Estimates, from a fitted model

For each compound: ML-estimated static dielectric constant; ML-estimated highest zone-centre phonon frequency [cm⁻¹]; ML-estimated bulk modulus K [GPa]; ML-estimated thermal conductivity [W/mK]
BaNb2Bi2O9 180 848 90 1.3
YbBiO3 (Pnma) 32.1 611 110 2.3
Sr2MnPb2O7 27.8 648 110 1.2
YAs0.02V0.98O4 10.4 891 130 10
Mn0.01Hf0.25Ti0.25Zr0.25Sn0.24O2 27.7 790 180 3.0
CoO7Se2Sr2 9.6 819 63 1.5
Ca4YBi3O10 20.9 670 67 1.4
Pr3ScO6 20.4 605 140 2.7